{"compound": "a-Si0.7Al0.3O1.35N0.34 on top of GaN", "method": "ML-r²SCAN with hybrid band edges", "remark": "a learned potential made the glass; this method failed a lab check", "electron barrier height [eV]": 3.44}
{"compound": "monoclinic Ti2Nb3C", "space_group": "#12", "method": "ML-DFT-PBEsol", "E_form [eV atom⁻¹]": -0.26}